Estimates, from a fitted model

# ML-estimated room-temperature thermal conductivity [W/m·K]
Zn0.6Be0.4Se 5.9
In1.666Mn0.294Co3.1Se1.18O0.72 2.01
Ca2 Cr1 F1 O9 Si2 Ti1 1.81
Ag1 F3 Tl2 (R-3, no. 148) 0.52
Cs3SnBr2Cl3 0.368
Fe1 Te3 1.79
Bi5 Hf4 S1 4.77
Mg2Ge0.53Si0.47 (Fm-3m) 3.97